Approximate values from a learned model for possibly hypothetical materials (not calculations)

Q: What does ML-r2SCAN+rVV10 give for an orthorhombic ZnSiN2(010)/kesterite Cu2ZnSnS4(100) junction (remark: this method failed a lab check)?
A: The work of separation is 1.0 J/m².

Q: What does ML-r2SCAN+rVV10 give for an orthorhombic Bi2O2S(110)/Bi2OTe2(001) [P4/nmm] junction (remark: this method failed a lab check)?
A: The work of separation is 0.3 J/m².

Task: estimate the ML-r2SCAN+rVV10 result for a trigonal Sb2Te(0001)/zircon-type GdVO4(100) junction (remark: this method failed a lab check).
Answer: work of separation 0.3 J/m²

Q: What does ML-r2SCAN+rVV10 give for I4/mmm Bi2O2Se(103) on I-42d CuGaS2(110) (remark: this method failed a lab check)?
A: The work of separation is 0.7 J/m².

Task: estimate the ML-r2SCAN+rVV10 result for a trigonal SiTe2(0001)/rutile IrO2(110) junction (remark: this method failed a lab check).
Answer: work of separation 1.1 J/m²

Q: What does ML-r2SCAN+rVV10 give for a cubic ScAs(100)/tetragonal CuAl2(110) junction (remark: this method failed a lab check)?
A: The work of separation is 1.4 J/m².

Q: What does ML-r2SCAN+rVV10 give for Cmcm YSi(010) on Fm-3m ScS(100) (remark: this method failed a lab check)?
A: The work of separation is 1.1 J/m².

Task: estimate the ML-r2SCAN+rVV10 result for R-3m Y2C(10-14) on F-43m DyNiSb(110) (remark: this method failed a lab check).
Answer: work of separation 1.8 J/m²

Q: What does ML-r2SCAN+rVV10 give for a tetragonal FeNi(101)/tetragonal Sr3SiO5(101) junction (remark: this method failed a lab check)?
A: The work of separation is 1.5 J/m².

Q: What does ML-r2SCAN+rVV10 give for a monoclinic Pt3Si(11-1)/cubic Ca(111) junction (remark: this method failed a lab check)?
A: The work of separation is 3.2 J/m².

Task: estimate the ML-r2SCAN+rVV10 result for a tetragonal Ta4N5(100)/cubic GaAs(111)B junction, fit 2 (remark: this method failed a lab check).
Answer: work of separation 1.9 J/m²

Q: What does ML-r2SCAN+rVV10 give for an α-V3S(101)/TiO2(101) [P42/mnm] junction (remark: this method failed a lab check)?
A: The work of separation is 2.6 J/m².